# Predictions of a model fitted to DFT for materials that may not exist

When non-crystalline Hf$_{0.74}$Zr$_{0.21}$Y$_{0.05}$O$_x$ is calculated with ML-r²SCAN+rVV10 (remark: a learned potential made the glass), the elastic modulus (E) is 147 GPa.